Surrogate-model predictions for materials that may not exist

an ML model of a learned potential gives Si0.46Y0.39Mg0.15O1.487N0.112 glass a dens. of 3.7 g/cm3.